Estimates, from a fitted model

CsScCdTe3 (Cmcm)'s room-temperature ML-estimated band gap is 1.62 electronvolts. the lithium platinum selenide Li₂PtSe₂'s room-temperature ML-estimated band gap is 1.65 electronvolts. AsRb₃Se₁₁Ta₂'s room-temperature ML-estimated band gap is 1.43 electronvolts. GeLi₂O₄Sr's room-temperature ML-estimated band gap is 5.63 electronvolts. the barium sodium silver sulfide Ba₂NaAg₃S₅'s room-temperature ML-estimated band gap is 2.29 electronvolts. GaAgSnS4's room-temperature ML-estimated band gap is 2.28 electronvolts. SrSe2's room-temperature ML-estimated band gap is 1.89 electronvolts.